# Machine-learning estimates for real and hypothetical materials

Nb6Cr [C2/m, monoclinic] was studied in ML-r2SCAN, where its intensity reflection coefficient at 650 nm equals 62.2 %.

Within ML-r²SCAN with HSE06 band edges, Al on Sc's site in YSc3O6 [P21/m] (in the growth that favours it most) (remark: further charges may be stable) is found to have an E_f(q = +2, EF = E_VBM) of 0.08 eV.